Estimated by a model fitted to DFT

{"formula": "CuAl₂(110) with an Ag(100) overlayer", "xc": "ML-predicted r²SCAN+rVV10", "separation work [J/m2]": 2.11}
{"formula": "BeTe(111)B with an Ag(110) overlayer", "xc": "ML-predicted r²SCAN+rVV10", "remark": "this method failed a lab check: work of separation", "separation work [J/m2]": 1.03}